Properties predicted by machine learning (not first-principles results):

Na5Nb2F13 (C2/m), As on F's site by ML-HSE06 (remark: further charges may be stable) -> ε(0/-1) − E_v 1.9 eV
TaS₂–AlGaN₂(000-1) interface by ML-r²SCAN with HSE06 band edges (remark: this method failed a lab check) -> n-type Schottky barrier 2.2 eV
CaSiAs₂S₆ (#148) by ML-HSE06 -> estimated band gap 2.7 eV
CdAl2SeS3 (P1) by ML-HSE06 -> ε_∞ 4.8
amorphous 72.6ZrO₂-15.3Y₂O₃-7B₂O₃-5.1Al₂O₃ (mol%) by ML-r²SCAN+rVV10 (remark: a learned potential made the glass) -> Young's modulus E 127 GPa
Ba₃SnO₄ (#140) by ML-r²SCAN -> rigidity modulus 31 GPa
In₈Tl₄SbAs₁₁ (#6) by ML-r²SCAN -> electronic contribution to the dielectric constant from r2SCAN 15
Si (#64), (010)-oriented surface by ML-r²SCAN+rVV10 -> VBM depth below vacuum 4.9 eV
GdMn2O4I (P-1) by ML-r²SCAN -> effective mass (holes) 1.5 m_e
BaTe₂Mo₂S₄ (#11) by ML-r²SCAN+rVV10 -> isotopically pure average lattice thermal conductivity at 300 K (r2SCAN, BTE) 1.7 W/(m K)
Ni5Ga3 on AlAs(001) by ML-r²SCAN -> interface energy E_int 1.1 J m⁻²
YGe₃(001) [Cmcm]/Mo₃Si(100) [Pm-3n] interface by ML-r²SCAN+rVV10 (remark: this method failed a lab check) -> work of separation W_sep 3.2 J m⁻²
C₃₂H₂₆N₂O₂S₄ (#2) by ML-r²SCAN+rVV10 -> effective mass (holes) 8 m_e
K4Nb4GeO13 (Pmm2) by ML-HSE06 -> estimated band gap 2.5 eV
BiPO₄ (#88), (Bi_P + P_Bi) defect complex, charge: 0 by ML-r²SCAN -> swap energy ΔE_swap for two nearby atoms 4.4 eV
amorphous H53C18P19O10 at 2.290 g/cm³ by ML-r²SCAN+rVV10 (remark: a learned potential made the glass) -> formation energy E_f -0.3 eV/atom
Ra2GdTaO6 (Fm-3m) by ML-r²SCAN -> effective mass (holes) 2.2 m_e
ZrHfSnO₆ (#102) by ML-r²SCAN -> rigidity modulus 100 GPa
CaSnO₃/NaSbO₃ heterojunction (substrate: SrTiO₃(001)) by an ML model of a dielectric-dependent hybrid with spin–orbit coupling (remark: this method failed a lab check) -> valence band step from the second layer to the first layer 0.1 eV
Ta₂Co₂NiTe₁₈Ir₄ (#12), (10-1)-oriented surface by ML-r²SCAN -> WF 4.9 eV
NiZnF₄ (#65) by ML-r²SCAN -> heat of formation -2.4 eV/atom
Be₉Zn₆HgTe₁₆ (#147), tellurium-on-zinc antisite defect by ML-r²SCAN+rVV10 with HSE06 band edges (remark: further charges may be stable) -> ε(+1/0) − E_v 0.4 eV
Zn₃O₂ (#132) by ML-r²SCAN+U -> bulk modulus K 103 GPa
Pt2Ge on GaAs(001) by ML-r²SCAN -> interface energy E_int 0.4 J m⁻²